A fitted model's guesses (not calculations):

| crystal | space group | case | method | result |
|---|---|---|---|---|
| Ga3CuO6 | R3, no. 146 | at 300 K | ML-r²SCAN | median mean free path of heat carriers 74 nm |
| La6AlIr2Pt | R3 | - | ML-r²SCAN | dielectric loss factor ε″ at 633 nm wavelength 14.3 |